Estimates, from a fitted model

# ML-estimated a-axis length [Å]; ML-estimated volume per atom [Å³]; ML-estimated volume modulus [GPa]; ML-estimated Vickers hardness H_V [gigapascals]
tetragonal Ti$_{2}$Ni$_{2}$Sn (No. 136) 6.79 14.89 152 10.2
P4/nmm PrCuTeSe 4.761 24.4 61 2.02
tetragonal Mg$_{4}$Ta$_{5}$F$_{4}$ (No. 87) 6.220 15.17 119 6.5
tetragonal Hf$_{3.5}$Ni$_{1.5}$P (No. 124) 7.76 16.96 159 10.4
tetragonal CeSeCl (No. 129) 4.578 25.5 64 2.26
tetragonal I$_{0.6}$Sm$_{0.4}$Mn$_{2}$Ge$_{2}$ (No. 139) 4.371 18.81 67 4.23
cubic CoNiRu (No. 225) 3.212 11.97 226 1.83
cubic Mn$_{3}$Ni$_{0.95}$Bi$_{0.05}$O$_{0.74}$ (No. 221) 4.147 12.58 106 6.7